Calculated results with some random noise added

{"formula": "tetragonal SrTiO3", "sg": "I4/mcm", "case": "Mg on Ti's site next to interstitial H", "xc": "approximate HSE06", "remark": "sensitive to the host's soft mode; the perfect host can distort, which the reference lacks", "binding energy (positive if they attract) (Fermi level at mid-gap) [eV]": 0.16}